Surrogate-model predictions (not simulated directly).

## Ca2BiO2(AsO4) [Cmc21], Te on Bi's site
ML-HSE06 hybrid DFT results
remark: further charges may be stable
(+/0) CTL above the VBM: 2.73 eV

## ThP(100) [Fm-3m] on top of BaZrN2(001) [P4/nmm]
ML-r²SCAN+rVV10 results
remark: this method failed a lab check
work per unit area to separate the interface into two free surfaces: 0.96 J m⁻²

## SnSc16Ge15O56 [R-3m]
ML-r2SCAN meta-GGA results
remark: without LO-TO splitting
highest optical phonon frequency at Γ: 821 cm^-1

## IrP3(100) [Im-3] deposited on TiP2S6(110) [Fdd2]
ML-r²SCAN+rVV10 with HSE06 band edges results
VBO (film relative to the substrate): 2.00 eV

## GaN channel with an a-Hf0.8Ca0.2O1.8 dielectric
ML-r²SCAN with hybrid band edges results
remark: a learned potential made the glass; this method failed a lab check
conduction band offset (CBO, the insulator relative to the semiconductor): 1.95 eV

## LaIr5/c-BN(110) interface
ML-r2SCAN meta-GGA results
interfacial energy: 3.12 J m⁻²

## AlTa on amorphous Al2O3
ML-r2SCAN meta-GGA results
remark: a learned potential made the glass; this method failed a lab check
effective metal work function: 3.75 eV

## amorphous Ir32Ni26B30Ta12
ML-r2SCAN meta-GGA results
remark: a learned potential made the glass; the modulus is about 15% above a fully relaxed glass's
Young's modulus (Y): 182 GPa